2L-NbTcTe$_{4}$ was studied in ML-r²SCAN+rVV10 (remark: this method failed a lab check), where its separation energy per unit area equals 0.35 J/m^2.
Within ML-r²SCAN+rVV10, the Al(111)–1L-WSSe (Se side down) interface is found to have an unrelaxed work of adhesion of 0.4 J/m^2.